Estimates, from a fitted model

Columns: ML-estimated ionisation energy [electron volts]; ML-estimated average atomic volume [Å³ per atom]; ML-estimated thermal conductivity [W/(m K)]; ML-estimated enthalpy of formation [eV/atom]
Zr$_{0.06}$Ti$_{0.94}$Se$_{2}$ = 5.9 21.9 3.4 -1.2
HgH$_{2}$C$_{2}$Br$_{2}$N (space group P-1, triclinic) = 6.6 18.56 1.0 -0.09
Cu0.05As1.9S2.38Se0.52 = 5.8 24.4 1.4 -0.17
Ba0.95Cs0.05CuSeF = 4.3 20.7 1.2 -2.2
Sm$_{0.1}$Ne$_{0.9}$ = 11.8 20.1 4.4 -1.4
IrP$_{2}$S$_{6}$ = 6.4 20.9 9 -0.36
PdPS$_{3}$ = 6.3 21.9 4.6 -0.37
CoVSe2 = 5.5 16.94 3.1 -0.65
Mg$_{0.2}$Ca$_{0.8}$O = 5.2 12.89 11 -3.2